A fitted model's guesses for known or invented materials

β-thorium disilicide; ML-r2SCAN; elastic constant C13 85 GPa
monoclinic AgZnAl4 [P2/c, no. 13]; ML-r2SCAN; unscreened plasma energy (minimum over polarisation directions) 7.87 eV
rhombohedral Na2TiSO6 [R3, no. 146]; ML-r2SCAN shifted to the HSE06 gap; ideal solar conversion efficiency of a 0.5 micron thick PV cell without phonon-assisted absorption 0.0 %
triclinic C6H16Cl2P2Ru [P-1, no. 2]; ML-r2SCAN+rVV10; elastic constant C66 5.7 GPa
monoclinic Mg2CuGe2 [C2/m, no. 12]; ML-r2SCAN; Im ε_inter at ħω = 1.5 eV 15.7
Mg3Pd2In [Cmmm]; ML-r2SCAN; elastic constant C44 49.8 GPa
hexagonal Mn6Sn5 [P6_3/mmc, no. 194]; ML-r2SCAN; density of electronic states at ε_F 0.537 per eV per atom
trigonal SrIrTeO6 [P312, no. 149]; ML-r2SCAN; abs(d_h) 0.00 pC/N